ML-r2SCAN+rVV10 with HSE06 band edges gives monolayer MoSe2 on Ti(0001) (remark: this method failed a lab check) a φ$_{Bn}$ of 0.78 eV.

ML-r2SCAN meta-GGA predicts that a C2 Mn1 Th1(111) slab (Amm2) has a hydrogen adsorption energy calculated with the r²SCAN functional of -1.02 eV.

ML-r2SCAN+rVV10 with HSE06 band edges predicts that BaF$_{2}$(111) (Fm$\bar{3}$m)/CuInSe$_{2}$(103) (I$\bar{4}$2d) has a ΔE$_{v}$ (BaF$_{2}$ relative to CuInSe$_{2}$) of -4.63 eV.

ML-r2SCAN meta-GGA gives a Hf1 P5(100) slab (P2$_{1}$/m) a surface formation energy of 0.66 J m⁻².

ML-r2SCAN+rVV10 gives a Ca$_{2}$Ge(100) (Pnma)/PdHg(110) (P4/mmm) junction (remark: this method failed a lab check) a W$_{sep}$ of 1.78 J m⁻².

ML-DFT (PBEsol) predicts that a Ni1 Pt5(111) slab (P4/mmm) has a vacuum work function of 5.49 eV.

an ML model of a dielectric-dependent hybrid+SOC predicts that the PbTiO$_{3}$/LaAl$_{x}$Y$_{1-x}$O$_{3}$ (x = 0.75) interface (substrate: BaSn$_{0.25}$Ti$_{0.75}$O$_{3}$(001)) (remark: this method failed a lab check) has a ΔE$_{c}$ (LaAl$_{0.75}$Y$_{0.25}$O$_{3}$ relative to PbTiO$_{3}$) of 2.73 eV.

ML-r2SCAN meta-GGA predicts that Cs2TmAgB2O6 (P1) (remark: without LO-TO splitting) has a highest optical phonon frequency at Γ of 1355 1/cm.